{"formula": "MgTlO2", "sg": "R-3m, No. 166", "case": "V_O", "xc": "ML-DD-RSH-CAM", "remark": "further charges may be stable", "transition level above valence band (+1/0) [eV]": 1.2}